Surrogate-model predictions (not calculations).

According to ML-r2SCAN with HSE06 band edges, the Sc_Ga defect in LiGaSe2 (lithium gallium selenide) (space group Cc, no. 9) (defect formation energy minimized over growth conditions) (remark: further charges may be stable) has a ΔH_f (E_F = E_VBM + E_g/2) of 0.82 eV.